ML-r2SCAN+rVV10 gives Pb2SI2 [R-3m, no. 166] a modulus of rigidity (G) of 10.8 GPa. ML-r2SCAN gives Y4AsPN2 [I4mm] a ΔHf of -1.79 eV per atom. ML-r2SCAN+rVV10 predicts that the ilmenite-structured ZnTiO3(0001)–V(110) interface (remark: this method failed a lab check) has a reversible work per unit area to separate the interface into two free surfaces of 2.35 J/m2. ML-r2SCAN+rVV10 predicts that a BeTe(111)A (F-43m)/BaZrO3(100) (Pm-3m) stack, coincidence cell 3 (remark: this method failed a lab check) has a work per unit area to separate the interface into two free surfaces of 1.56 J/m2. ML-r2SCAN gives the (111) facet of LiMg2Rb intermetallic [Fm-3m, no. 225] a work function φ of 2.20 eV. ML-HSE06 with spin–orbit coupling predicts that the In0.5Al0.3125Ga0.1875As/In0.3125Al0.6875As0.875Sb0.125 heterojunction, pseudomorphic on InP(001) (remark: this method failed a lab check) has a CBO (In0.3125Al0.6875As0.875Sb0.125 relative to In0.5Al0.3125Ga0.1875As) of 0.45 eV. ML-r2SCAN predicts that Sc3AgAu2 intermetallic [P4/mmm, no. 123] has a modulus of rigidity (G) of 39.7 GPa. ML-r2SCAN predicts that CaMnAuIn intermetallic [Cmmm, no. 65] has a plasma energy of 3.98 eV. ML-r2SCAN gives Co4Ni2Rh3 intermetallic [C2/m, no. 12] a ΔHf of 0.03 eV per atom. ML-r2SCAN+rVV10 with HSE06 band edges gives Cu2ZnGeTe4(001) (I-4) covered by GeO2(10-11) (P3_121) a VBO (GeO2 relative to Cu2ZnGeTe4) of -3.78 eV. ML-r2SCAN predicts that Mg15HgC8 [F-43m] has a hole effective mass of 1.57 mₑ. ML-r2SCAN gives B and Li on each other's sites in Li2B3O4N [P-1] (charge: 0) a total energy change on exchanging the positions of two nearby atoms of 3.70 eV. ML-r2SCAN+rVV10 with HSE06 band edges gives the AuAl2(111)/single-layer BiOCl junction (remark: this method failed a lab check) an electron injection barrier of -0.37 eV. ML-r2SCAN+rVV10 predicts that the (010) facet of magnesium zinc selenide (MgZn2Se3) [Cc, no. 9] (from the bulk band edges) has an ionization potential of 6.16 eV. ML-r2SCAN on a learned potential's paths predicts that barium hopping between interstitial positions in Ba6Ti2SnRh4 intermetallic [Cc, no. 9] (path: the easiest) has a migration energy of 0.33 eV. ML-r2SCAN+rVV10 gives an Al(111) (Fm-3m)/LaAlO3(10-14) (R-3c) stack (remark: this method failed a lab check) a work per unit area to separate the interface into two free surfaces of 1.20 J/m2. ML-r2SCAN predicts that hafnium tin sulfide (HfSnS4) [P-1, no. 2] has an average linear thermal expansivity at T = 300 K of 12.7 ×10⁻⁶ K⁻¹. ML-r2SCAN gives FeAsO3 [Cm, no. 8] a ΔHf of -1.41 eV per atom. ML-r2SCAN gives yttrium americium zinc fluoride (YAmZnF8) [C222_1, no. 20] a predicted band gap of 0.86 eV. ML-r2SCAN gives non-crystalline Mg–P–Ga–O (19.4 at.% Mg, 10.7 at.% P, 9.5 at.% Ga and 60.4 at.% O) (remark: a learned potential made the glass) an ε(0) of 8.3. ML-r2SCAN predicts that scandium tungsten carbide (ScW2C3) [P-6m2, no. 187] has a bulk elastic modulus of 309 GPa. ML-r2SCAN predicts that Fe and Zn on each other's sites in Zr9Zn4Fe2Cu6Ru3 [P4/mmm, no. 123] (charge: 0) has a total energy change on exchanging the positions of two nearby atoms of 0.04 eV. ML-r2SCAN predicts that scandium tungsten carbide (ScW4C5) [P6_3/mmc, no. 194] has a ΔHf of -0.29 eV per atom. ML-r2SCAN gives a neutral Mn vacancy in MnFe3Ni2 [Cmmm] (Mn-rich) an E_f of 1.67 eV. ML-r2SCAN gives Ca10(O2)(VO4)6 [P-3] (at 300 K) a phonon thermal conductivity of the isotopically pure crystal of 1.73 W m⁻¹ K⁻¹. ML-r2SCAN predicts that K4NaHg2F9 [C2] has an ion-clamped dielectric constant (r²SCAN) of 2.28. ML-r2SCAN predicts that Si4As2O11(001) surface [P1, no. 1] has an ionization potential of 6.88 eV. an ML model of a dielectric-dependent hybrid with spin–orbit coupling predicts that the β-AlIn0.5Ga0.5O3/β-Al0.75In0.5Ga0.75O3 heterojunction, pseudomorphic on β-Ga2O3(001) (remark: this method failed a lab check) has a VBO (β-AlIn0.5Ga0.5O3 relative to β-Al0.75In0.5Ga0.75O3) of -0.09 eV. ML-r2SCAN gives non-crystalline Si–Nb–B–O–N (26 at.% Si, 4.4 at.% Nb, 3.4 at.% B, 63 at.% O and 3.3 at.% N) (remark: a learned potential made the glass) an ε(0) of 4.90. ML-HSE06 gives a promethium dopant on a cadmium site (Pm_Cd) in cadmium zinc selenide (CdZnSe2) [Pmn2_1, no. 31] (remark: further charges may be stable; 4f levels left out) a (0/1+) donor level above the valence band of 1.84 eV. ML-r2SCAN with HSE06 band edges predicts that Ti2AlC in contact with BAs(001) (remark: this method failed a lab check) has an electron injection barrier of 1.04 eV. ML-RPBE gives the (0001) facet of Y3Pt2Ti3 intermetallic [P6_3/mcm, no. 193] an adsorption energy of atomic hydrogen at the GGA-RPBE level of -1.02 eV.